About these data: all values are estimated by a machine-learned model of the named method and are neither calculated nor measured. Some random noise has been added.

Estimated HSE06 | a complex of Ni at a site normally held by Ge and interstitial Zn at nearest-neighbour separation in SiGe | pairing energy (isolated neutral defects minus neutral pair, positive if bound) | about 2.1 eV
In estimated HSE06, the attachment energy (one extra neutral interstitial joining a neutral cluster, positive if bound) associated with a vacancy decorated with two C on adjacent substitutional sites in Ge (Fd-3m) after capturing the Hf_i defect is 5.8 eV.
Estimated HSE06 puts the association energy (energy released on pairing, with all species neutral) for one Ba atom in place of a host Ge atom next to a single N interstitial in SiGe, ordered as zinc blende (the real alloy is random) at 2.8 eV.
The estimated HSE06 data give the interstitial trapping energy for a cluster of three In substituted next to a vacancy in Si (Fd-3m) with the Ag_i defect attached (remark: all defects neutral) as 2.3 eV.
For the neutral-interstitial binding energy of a vacancy whose nearest neighbours include one Sn in Ge with one Li atom in an interstitial position attached, estimated HSE06 yields 1.5 eV.
Estimated HSE06 predicts the defect-pair binding energy for substitutional Sr and an extra Mo atom between lattice sites on neighbouring sites in Si (remark: all defects neutral) to be 2.5 eV.
Estimated HSE06 puts the binding energy of the added interstitial for an interstitial Mn atom attached to the vacancy-centred Sb3V cluster in Si (Fd-3m) (remark: all defects neutral) at about 1.76 eV.
